Task: estimate the ML-r2SCAN result for NaS4SiY (P21).
Answer: electron effective mass 1.34 electron masses

Q: What does ML-r2SCAN+rVV10 give for MgPb3Se4 (Pm-3m)?
A: The shear modulus is 30.3 GPa.

Q: What does ML-r2SCAN give for the (11-23) face of Pt2Zr (P63/mmc)?
A: The surface energy is 1.74 J/m².

Task: estimate the ML-r2SCAN result for CoRhTa2 (P4/mmm).
Answer: plasma frequency 5.28 eV

Q: What does ML-r2SCAN with HSE06 band edges give for a FeSn/AlGaN2(000-1) stack (remark: this method failed a lab check)?
A: The electron barrier is 2.11 eV.

Q: What does ML-DD-RSH-CAM with spin-orbit coupling give for Ba2GeS8SiSr2 (Ama2)?
A: The predicted band gap is 4.46 eV.

Q: What does ML-HSE06 give for BCu2InTe4 (I-4)?
A: The electronic permittivity is 9.7.

Task: estimate the ML-r2SCAN+rVV10 result for monolayer SnSe2 on Pt(110).
Answer: unrelaxed work of separation 2.59 J/m²